{"formula": "AlGaSb (Al fraction 0.875)/ZnSeTe (Te fraction 0.1875) interface, strained to GaSb (001)", "xc": "ML-HSE06 + spin-orbit coupling", "remark": "this method failed a lab check", "electron barrier from the first layer into the second [eV]": -0.8}
{"formula": "InAlAs (In fraction 0.0625)/InGaP (In fraction 0.375) interface, strained to GaAs (001)", "xc": "ML-HSE06 + spin-orbit coupling", "remark": "this method failed a lab check", "electron barrier from the first layer into the second [eV]": 0.1}
{"formula": "In0.0625Al0.75Ga0.1875Sb/AlAs0.5Sb0.5 on GaSb(001)", "xc": "ML-HSE06 + spin-orbit coupling", "remark": "this method failed a lab check", "electron barrier from the first layer into the second [eV]": -0.4}
{"formula": "In0.1875Al0.3125Ga0.5P/AlGaAs (Al fraction 0.875) interface, strained to Si0.5Ge0.5 (001)", "xc": "ML-HSE06 + spin-orbit coupling", "remark": "this method failed a lab check", "electron barrier from the first layer into the second [eV]": 0.0}